Estimated by a model fitted to DFT

## β-Ga2O3, Y_Ga-Zr_Ga complex
ML-HSE06 results
binding energy (positive if they attract) (Fermi level at the conduction band's bottom): 0.07 eV